Task: estimate the ML-r2SCAN result for Sc2Y2B2Te4Se2S5 (P1) (T/K = 300).
Answer: isotopically pure lattice thermal conductivity 1.63 W/(m K)

Q: What does ML-PBEsol give for In2Au2Sr (P4/nmm)?
A: The energy of formation is -0.57 eV/atom.